Output of a DFT surrogate for known or invented materials (not calculations)

ML-r²SCAN+rVV10 with HSE06 band edges predicts that BiOCl(001) on MgGeP2(001) has a band offset VBM(BiOCl) − VBM(MgGeP2) of -2.57 eV.
ML-r²SCAN+rVV10 with HSE06 band edges predicts that Pmc21 AlInN2(110) [wurtzite (10-10)] on P-3m1 HfS2(0001) has a band offset VBM(AlInN2) − VBM(HfS2) of 0.73 eV.
ML-r²SCAN+rVV10 with HSE06 band edges gives BaMg2P2(0001) on ZnGa2S4(100) a band offset VBM(BaMg2P2) − VBM(ZnGa2S4) of 2.78 eV.
ML-r²SCAN+rVV10 with HSE06 band edges gives AgScSe2(10-12) on BAs(110) a band offset VBM(AgScSe2) − VBM(BAs) of -0.35 eV.